Formula  Space group  Theory  Mean phonon frequency [cm-1]
Ba4As2WO12  #72  ML-r2SCAN  332
La5In10Ga2Pt3  #8  ML-r2SCAN  101
AcAg3S3  #148  ML-r2SCAN  133
CaTiN2  #62  ML-r2SCAN  372
Ti5Fe4  #62  ML-r2SCAN  210
Co2Ni2Sb9As3  #146  ML-r2SCAN+rVV10  152
Mn2SeS  #115  ML-r2SCAN+rVV10  177
LiTl2CuS4  #82  ML-r2SCAN+rVV10  196
KGeAs  #186  ML-r2SCAN+rVV10  143
Hf3Mo2W4O24  #15  ML-r2SCAN  387
Gd3O3Se  #148  ML-r2SCAN  240
C4H3BrO4  #8  ML-r2SCAN  900
Ta2Ag  P42/mnm  ML-r2SCAN  131
double perovskite La2MgRhO6  -  ML-r2SCAN  320
Rh2Al  #62  ML-r2SCAN  205
K2CaSb2  #164  ML-r2SCAN+rVV10  107
CsRbTe  #5  ML-r2SCAN+rVV10  65.0
NiCrO(AsO4)  #15  ML-r2SCAN+U  414
TiGe2O6  #31  ML-r2SCAN  430
BaPtNpS3  #63  ML-r2SCAN  159
CeTi3O8  #2  ML-r2SCAN  365
melilite-type La2Be2GeO7  -  ML-r2SCAN  419
LaTa3O9  #47  ML-r2SCAN+U  356
TiRu3  Pmmn  ML-r2SCAN  180
MgGe2Se3  #71  ML-r2SCAN  125
CsAlOF3  #55  ML-r2SCAN+U  317
C4H6ClLiSe2  #29  ML-r2SCAN+rVV10  937
Co2NbGe  #225  ML-r2SCAN  179
Mn4Fe2Ge2C  #58  ML-r2SCAN  232
PdF4  Fdd2  ML-r2SCAN  322
AgAs(CrO4)2  #12  ML-r2SCAN  390
Cd2VO4  I41/amd  ML-r2SCAN+U  310